Estimates for ideal, clean interfaces

When Pm-3m Ni3Si(100) on Cmcm VB(010) is calculated with ML-predicted r2SCAN+rVV10, the work of separation W_sep is 6.14 J m⁻². When Fm-3m HfC(100) on I4/mmm Pr2O2Te(103) is calculated with ML-predicted r2SCAN+rVV10 (remark: this method failed a lab check: work of separation), the work of separation W_sep is 1.18 J m⁻². When a P6222 NbSi2 (10-10)/Fm-3m Fe3Al (110) junction is calculated with ML-predicted r2SCAN+rVV10, the work of separation W_sep is 3.56 J m⁻². We ran ML-predicted r2SCAN+rVV10 on a R-3m NaErS2 (10-14)/Pmc21 AlInN2 (010) [wurtzite (10-10)] junction and found that its work of separation W_sep is 0.98 J m⁻². We ran ML-predicted r2SCAN+rVV10 on Pa-3 PtP2(110) on Fd-3m ZnAl2O4(110) and found that its work of separation W_sep is 1.54 J m⁻². We ran ML-predicted r2SCAN+rVV10 on a Cmcm CaTi2O4 (001)/I41md TaP (001) junction and found that its work of separation W_sep is 2.75 J m⁻². When an I4/mmm La2BiO2 (103)/I4/mmm Pt2Si (100) junction is calculated with ML-predicted r2SCAN+rVV10, the work of separation W_sep is 1.71 J m⁻². When a Fm-3m Rh (100)/R-3m CuGaO2 (01-12) junction is calculated with ML-predicted r2SCAN+rVV10 (remark: this method failed a lab check: work of separation), the work of separation W_sep is 1.94 J m⁻².